compound	space group	functional	G [GPa]
Hf4NbBi2SbSe3	P2/m	ML-r²SCAN+rVV10	38.6